ML estimates for known or invented materials (not first-principles results)

We ran ML-r2SCAN on monoclinic Pb2Pt4SnZn3Mg2Ba3 [P2/m] and found that its ε2 at 3 eV excluding the intraband (Drude) term is 9.3. We ran ML-r2SCAN on TiCrNi14 [P4/mmm] and found that its lowest plasmon energy is 10.3 eV.